ML-r2SCAN+rVV10 with HSE06 band edges gives the cubic PdSb₂ (110)/cubic PbSe (111) interface (remark: this method failed a lab check) a Φ_Bn of 0.2 eV.
ML-r2SCAN+rVV10 with HSE06 band edges gives the hexagonal Sr (101̄0)/rhombohedral AlF₃ (011̄2) interface (remark: this method failed a lab check) a Φ_Bn of 1.8 eV.
ML-r2SCAN+rVV10 with HSE06 band edges gives the cubic TiW (110) [bcc (110)]/NaZnN (110) [F4̄3m] interface (remark: this method failed a lab check) a Φ_Bn of -0.3 eV.
ML-r2SCAN+rVV10 with HSE06 band edges gives the rhombohedral Bi (0001)/orthorhombic Si₂N₂O (110) interface, lattice match 4 (remark: this method failed a lab check) a Φ_Bn of 4.1 eV.
ML-r2SCAN+rVV10 with HSE06 band edges predicts that the tetragonal Sn (110)/cubic Gd₂O₃ (110) interface (remark: this method failed a lab check; 4f levels left out) has a Φ_Bn of 1.8 eV.
ML-r2SCAN+rVV10 with HSE06 band edges predicts that the cubic TmAu (111)/trigonal SrZn₂P₂ (0001) interface (remark: this method failed a lab check; 4f levels left out) has a Φ_Bn of 0.6 eV.
ML-r2SCAN+rVV10 with HSE06 band edges gives the cubic Al (111)/cubic BaSnO₃ (100) interface (remark: this method failed a lab check) a Φ_Bn of -0.6 eV.
ML-r2SCAN+rVV10 with HSE06 band edges predicts that the hexagonal Tm (0001)/orthorhombic ZnO₂H₂ (001) interface (remark: this method failed a lab check; 4f levels left out) has a Φ_Bn of 0.6 eV.
ML-r2SCAN+rVV10 with HSE06 band edges gives P42/mnm RuO2(101) on R-3 ZnSnF6(01-12) (remark: this method failed a lab check) a Φ_Bn of 1.6 eV.
ML-r2SCAN+rVV10 with HSE06 band edges gives the cubic ScPd₃ (111)/tetragonal CaHI (001) interface (remark: this method failed a lab check) a Φ_Bn of 0.9 eV.
ML-r2SCAN+rVV10 with HSE06 band edges gives the orthorhombic ZrSi (010)/monoclinic HfSe₃ (001) interface (remark: this method failed a lab check) a Φ_Bn of 0.2 eV.
ML-r2SCAN+rVV10 with HSE06 band edges gives the cubic Au (111)/orthorhombic Bi₂O₂S (110) interface, lattice match 3 (remark: this method failed a lab check) a Φ_Bn of 0.2 eV.
ML-r2SCAN+rVV10 with HSE06 band edges gives the hexagonal Cr₂AlC (0001)/cubic ZnSe (110) interface (remark: this method failed a lab check) a Φ_Bn of 0.3 eV.
ML-r2SCAN+rVV10 with HSE06 band edges predicts that the orthorhombic NiSb₂ (110)/cubic MgAl₂O₄ (110) interface (remark: this method failed a lab check) has a Φ_Bn of 3.5 eV.
ML-r2SCAN+rVV10 with HSE06 band edges gives P63/mmc Re(0001) on C2/c ZrMo2O8(20-1) (remark: this method failed a lab check) a Φ_Bn of 0.6 eV.
ML-r2SCAN+rVV10 with HSE06 band edges gives the monoclinic CuAl (001)/tetragonal SrTiN₂ (001) interface (remark: this method failed a lab check) a Φ_Bn of 0.2 eV.
ML-r2SCAN+rVV10 with HSE06 band edges gives the rhombohedral Ni₃Se₂ (101̄1)/rhombohedral NaYS₂ (101̄4) interface (remark: this method failed a lab check) a Φ_Bn of 1.4 eV.
ML-r2SCAN+rVV10 with HSE06 band edges predicts that Pm-3m NdCd(110) on P42/nmc HfO2(100) (remark: this method failed a lab check; 4f levels left out) has a Φ_Bn of 1.5 eV.
ML-r2SCAN+rVV10 with HSE06 band edges gives the cubic ScAl₃ (100)/cubic RbCl (100) interface (remark: this method failed a lab check) a Φ_Bn of 1.2 eV.
ML-r2SCAN+rVV10 with HSE06 band edges predicts that the hexagonal AuSn (101̄1)/tetragonal Cu₂HgSiTe₄ (001) interface (remark: this method failed a lab check) has a Φ_Bn of 0.1 eV.
ML-r2SCAN+rVV10 with HSE06 band edges predicts that the cubic Pd (110)/cubic Cu₃TaS₄ (110) interface (remark: this method failed a lab check) has a Φ_Bn of 1.5 eV.
ML-r2SCAN+rVV10 with HSE06 band edges predicts that the cubic RuAl (100)/cubic GaP (110) interface (remark: this method failed a lab check) has a Φ_Bn of 1.3 eV.
ML-r2SCAN+rVV10 with HSE06 band edges gives Fm-3m VH2(111) on F-43m GaAs(110), fit 4 (remark: this method failed a lab check) a Φ_Bn of 0.6 eV.
ML-r2SCAN+rVV10 with HSE06 band edges gives the hexagonal Ti (0001)/rhombohedral BaTiO₃ (112̄0) interface (remark: this method failed a lab check) a Φ_Bn of 0.2 eV.